Machine-learning estimates, not calculations

diamond cubic elemental silicon (Fd-3m), Li-Mn pair (Li_i–Mn_i)
functional: ML-HSE06
binding energy ((Li_i-Mn_i)^{•} from Li_i^{•} + Mn_i^{×}, positive means attraction): 0.3 eV

theta-aluminum(III) oxide, Fe-Ti pair (FeAl–TiAl)
functional: surrogate HSE06
binding energy ((Fe_Al-Ti_Al)^{×} from Fe_Al^{×} + Ti_Al^{×}, positive means attraction): 0.49 eV

cassiterite (tin(IV) oxide), C-La pair (CO–LaSn)
functional: ML-HSE06
binding energy (neutral defects, positive means attraction): 3.24 eV

wurtzite aluminium nitride, Sn-vacancy pair (SnAl–VAl)
functional: ML-estimated HSE06
binding energy ((Sn_Al-V_Al)^{•} from Sn_Al^{•} + V_Al^{×}, positive means attraction): 0.37 eV

monoclinic zirconium(IV) oxide, Al-Cu pair (Al_Zr–Cu_i)
functional: ML-estimated HSE06
binding energy ((Al_Zr-Cu_i)′′ from Al_Zr′ + Cu_i′, positive means attraction): 0.46 eV

bixbyite diindium trioxide, Zn-Ni pair (Zn_In–Ni_i)
functional: ML-predicted HSE06
binding energy ((Zn_In-Ni_i)^{••} from Zn_In^{×} + Ni_i^{••}, positive means attraction): 0.78 eV

hafnium zirconate (Pc), K-O pair (K_Hf–O_i), an ordered alloy
functional: surrogate HSE06
binding energy ((K_Hf-O_i)^{×} from K_Hf^{×} + O_i^{×}, positive means attraction): 1.55 eV

zinc-blende ZnS (F-43m), Fe-Si pair (FeZn–SiZn)
functional: ML-estimated HSE06
binding energy ((Fe_Zn-Si_Zn)^{×} from Fe_Zn^{×} + Si_Zn^{×}, positive means attraction): 0.35 eV